Machine-learning estimates, not calculations

formula; method; remark; result
Pm-3m YZn(110) on Pnma Pt2Ge3(201); surrogate r2SCAN+rVV10; -; work of separation (WoS) 2.77 J m⁻²
I4/mmm Sr2ZnN2(001) on P-62m CaP(10-10); surrogate r2SCAN+rVV10; -; work of separation (WoS) 0.84 J m⁻²
ZrTe2 (0001) with a SrMg (100) overlayer; surrogate r2SCAN+rVV10; -; work of separation (WoS) 1.4 J m⁻²
Pmmn CuTe(001) on Pm-3m FeNi3(100); surrogate r2SCAN+rVV10; -; work of separation (WoS) 1.74 J m⁻²
CoAl(110) on B-ended ScB2(11−21) (aluminium diboride structure); surrogate r2SCAN+rVV10; this method has passed no lab check, and failed one on pairs that react; interfacial cleavage energy 4.1 J m⁻²
TmMg (100) with a Hf2Si (101) overlayer; surrogate r2SCAN+rVV10; -; work of separation (WoS) 2.76 J m⁻²
P-4m2 AlInAs2(112) [zincblende (110)] on I-42d CdSnAs2(110); surrogate r2SCAN+rVV10; -; work of separation (WoS) 1.45 J m⁻²
YMg (110) with a PtGe (001) overlayer; surrogate r2SCAN+rVV10; -; work of separation (WoS) 2.8 J m⁻²
PbF4 (001) with a CoSi (100) overlayer; surrogate r2SCAN+rVV10; this method failed a lab check: work of separation; work of separation (WoS) 2.25 J m⁻²
YGe3 (001) with a WN (10-12) overlayer; surrogate r2SCAN+rVV10; -; work of separation (WoS) 3.23 J m⁻²
Pmmn Cu3Ge(001) on Fm-3m NbN(100); surrogate r2SCAN+rVV10; -; work of separation (WoS) 1.71 J m⁻²
Cu2HgGeS4 (110) with a Ti2O (0001) overlayer; surrogate r2SCAN+rVV10; this method failed a lab check: work of separation; work of separation (WoS) 3.51 J m⁻²